Estimates, from a fitted model

Columns: ML-estimated energy gap [eV]; ML-estimated formation enthalpy [eV/atom]; ML-estimated average atomic volume [Å^3]
Cd0.02In0.98Te0.04As0.96 = 0.54 -0.28 28
Ga0.68Al0.32As0.3Sb0.7 = 1.08 -0.31 27
zinc indium gallium sulfide ZnInGaS4 = 3.22 -0.90 22
copper zinc molybdenum oxide Cu2.25Zn0.75Mo2O9 = 2.22 -1.59 13.4
La3Al0.9Fe0.1Ge0.5O7 = 4.27 -3.49 15.1
Cu3SiNi3As12C13 = 1.71 0.63 21
potassium indium selenide KIn3Se5 = 2.09 -0.82 30
Ba0.6Sr0.4FeSeF = 1.62 -2.23 20